Machine-learning estimates, not calculations

ML-estimated r²SCAN+rVV10 run on LaTe(100) [Fm-3m]/WB(001) [I4_1/amd] finished: work of separation = 2.1 J/m²
ML-estimated r²SCAN+rVV10 run on NdCd(110) [Pm-3m]/Hf3Si2(100) [P4/mbm] finished: work of separation = 2.58 J/m²
ML-estimated r²SCAN+rVV10 run on Ag(111) [Fm-3m]/CuGaTe2(110) [I-42d] (remark: this method failed a lab check: work of separation) finished: work of separation = 0.96 J/m²
ML-estimated r²SCAN+rVV10 run on Cccm SrGa2Te4(010) on R3m InSe(0001) finished: work of separation = 0.24 J/m²
ML-estimated r²SCAN+rVV10 run on LaPd3(100) [Pm-3m]/Ca4Bi2O(001) [I4/mmm] (remark: this method failed a lab check: work of separation) finished: work of separation = 1.66 J/m²
ML-estimated r²SCAN+rVV10 run on WSi2(110) [I4/mmm]/Au(111) [Fm-3m] finished: work of separation = 2.54 J/m²
ML-estimated r²SCAN+rVV10 run on Nb2B3(111) [Cmcm]/Re(10-11) [P6_3/mmc] finished: work of separation = 5 J/m²
ML-estimated r²SCAN+rVV10 run on Fm-3m Pd(100) on I-4 ZnIn2Se4(100) (remark: this method failed a lab check: work of separation) finished: work of separation = 2.02 J/m²
ML-estimated r²SCAN+rVV10 run on GdTaO4(010) [P2/c]/TeO2(110) [P4_12_12] finished: work of separation = 0.64 J/m²
ML-estimated r²SCAN+rVV10 run on Pm-3m ErMg(100) on F-43m NiMnSb(111) finished: work of separation = 2.72 J/m²
ML-estimated r²SCAN+rVV10 run on film of Zr(0001) on B-type pentoxide-structured Nb2O5(110) (remark: this method failed a lab check: a work of adhesion's change between two substrates) finished: work of separation = 3.28 J/m²
ML-estimated r²SCAN+rVV10 run on TbMg(100) [Pm-3m]/HfW2(111) [Fd-3m] finished: work of separation = 3.71 J/m²